Q: What does ML-r2SCAN+rVV10 give for Y2TiO5 (P21/m)?
A: The valence-band hole effective mass is 2.48 m_e.

Q: What does ML-r²SCAN give for Si23.2Al8.5Hf5.2O50.5N12.6 glass (remark: a learned potential made the glass)?
A: The total dielectric constant (electronic + ionic) is 7.22.

Task: estimate the ML-r2SCAN+rVV10 result for Hf15.9Te14.9Al3O66.2 glass (remark: a learned potential made the glass).
Answer: modulus of elasticity 79 GPa

Q: What does ML-r²SCAN give for the (10-12) face of BaAg2 (Imma, #74)?
A: The surface energy σ is 0.57 J/m2.

Task: estimate the ML-r2SCANh result for C15H15N3O2S (P-1, #2).
Answer: predicted band-gap energy 3.38 eV

Q: What does ML-r2SCAN+rVV10 give for Ta21.1Al6La4.4O68.5 glass (remark: a learned potential made the glass)?
A: The per-atom formation energy is -3.18 eV atom⁻¹.

Task: estimate the ML-HSE06 result for KCu2CrCl8 (P-1, #2).
Answer: predicted band-gap energy 2.38 eV

Task: estimate the ML-HSE06 on a learned potential's paths result for migration of the radium vacancy in RaSe (Fm-3m, #225) (ion charge: 2, path: the easiest).
Answer: migration energy barrier 1.54 eV

Q: What does ML-r2SCAN+U give for Ag3MnI(PO4)2F2 (P-1, #2)?
A: The valence-band hole effective mass is 7.6 m_e.

Q: What does ML-r2SCAN+rVV10 give for an Al(100)/Nb5B6(010) junction, lattice match 2 (remark: this method failed a lab check)?
A: The work per unit area to separate the interface into two free surfaces is 4.17 J/m2.

Q: What does ML-r²SCAN give for Ti2Mo (I4/mmm, #139)?
A: The incompressibility is 141 GPa.

Task: estimate the ML-r2SCAN+U result for Li5Ni2O2F5 (I41/amd).
Answer: electron band mass 3.8 m_e

Task: estimate the ML-r2SCAN+rVV10 result for a Ta3AlC2(0001)/BaPd(111) junction, lattice match 3 (remark: this method failed a lab check).
Answer: work per unit area to separate the interface into two free surfaces 2.41 J/m2

Task: estimate the ML-DD-RSH-CAM result for an Al_Po center in Zn2Be8PoTe9 (Cm, #8) (remark: further charges may be stable).
Answer: ε(+1/0) − Ev 0.58 eV

Q: What does ML-r²SCAN give for KZnSiO2(AlO3) (P212121, #19)?
A: The shear modulus is 30.0 GPa.

Q: What does ML-r2SCAN+rVV10 with HSE06 band edges give for monolayer PdS2 on Ta(111) (remark: this method failed a lab check)?
A: The n-type barrier height is 1.42 eV.